{"formula": "dititanium carbide", "sg": "C2/c", "case": "(111) slab", "xc": "ML-r2SCAN", "work function φ [eV]": 3.74}
{"formula": "P-3m1 Ge2Sb2Te5(0001) on Pbca ZnSb(001)", "xc": "ML-r²SCAN+rVV10 with HSE06 band edges", "VBO (Ge2Sb2Te5 relative to ZnSb) [eV]": -0.17}
{"formula": "Fm-3m Ni(111) on Fm-3m SrSe(100)", "xc": "ML-r²SCAN+rVV10", "remark": "this method failed a lab check", "ideal work of separation [J/m²]": 1.16}
{"formula": "amorphous TaMgBiOx (Ta:Mg:Bi = 45:29:26)", "xc": "ML-r²SCAN+rVV10", "remark": "a learned potential made the glass", "Young's modulus E [GPa]": 85}
{"formula": "amorphous Zr57Mo33Al10 oxide", "xc": "ML-r²SCAN with HSE06's shift", "remark": "a learned potential made the glass; this method failed a lab check", "estimated Tauc gap [eV]": 4.02}
{"formula": "B1 H2 O5 P1", "sg": "P1", "case": "neutral O vacancy, O-rich conditions", "xc": "ML-r2SCAN", "formation enthalpy [eV]": 3.95}
{"formula": "ScAu/β-Ga2O3(-201) interface", "xc": "ML-r²SCAN with HSE06 band edges", "remark": "this method failed a lab check", "n-type SBH [eV]": -0.27}
{"formula": "Pm-3m NbIr3(111) on P-3m1 Er2O2Se(0001)", "xc": "ML-r²SCAN+rVV10 with HSE06 band edges", "remark": "this method failed a lab check; 4f levels left out", "n-type SBH [eV]": 1.72}
{"formula": "Bi3 Mg1", "sg": "Pm-3n", "case": "(210) slab", "xc": "ML-r2SCAN", "work function φ [eV]": 4.09}
{"formula": "gadolinium zirconate", "sg": "C2/m", "case": "(010) slab, from the bulk band edges", "xc": "ML-HSE06", "ionization energy [eV]": 6.29}
{"formula": "C3 Co1 N3 Sr3", "sg": "P63/m", "case": "(10-10) slab, from the bulk band edges", "xc": "ML-r2SCAN", "ionization energy [eV]": 2.26}
{"formula": "amorphous SiAlOx (Si:Al = 54:46)", "xc": "ML-r2SCAN", "remark": "a learned potential made the glass", "estimated energy gap including band tails [eV]": 4.61}